RbAcS₄ (P4/nbm), (112) surface plane | ML-r2SCAN | ionization potential (IP) 4.3 eV
amorphous La68Nb13Zr10Ge9 oxide | ML-r2SCAN+rVV10 (remark: a learned potential made the glass) | E 84 GPa
LiAsO₃ (R-3c), (11-20) surface plane, from the bulk band edges | ML-r2SCAN | ionization potential (IP) 8.7 eV
tetragonal MoSi₂(001) on rock-salt MgO(100) | ML-r2SCAN+rVV10 with HSE06 band edges (remark: this method failed a lab check) | Schottky barrier height for electrons 3.3 eV